Estimated by a model fitted to DFT

| Crystal | Space group | Case | Theory | Remark | Result |
|---|---|---|---|---|---|
| hafnium oxide (HfO2) | Pca21 | Mn_Hf–Mn_i complex | estimated HSE06 hybrid DFT | shallow levels aren't counted | ε(+3/+2) − Ev 1.64 eV |
| hexagonal gallium nitride | - | Co_i–N_i complex | ML-HSE06 hybrid DFT | shallow levels aren't counted | ε(+2/+1) − Ev 1.33 eV |